Approximate values from a learned model for real and hypothetical materials:

With ML-r2SCAN shifted to the HSE06 gap with spin–orbit coupling, we obtain for YTiNbO6 (space group P-31c) a predicted E_onset − E_g of 0.092 eV.
With ML-r2SCAN+rVV10 with HSE06 band edges, we obtain for Mg on the In site in In₂Se₃ (space group Cc) (in the growth limit that most favours this defect) (remark: further charges may be stable) a formation energy (charge -1, Fermi level at VBM) of 1.31 eV.
Calculations on PrHg₂Ge₂ (space group I4/mmm) with ML-r2SCAN meta-GGA yield an interband imaginary permittivity ε″ at 1 eV of 35.1.
With ML-HSE06 hybrid DFT, we obtain for SrBi₂FeO₆ (space group R3) a birefringence of 0.225.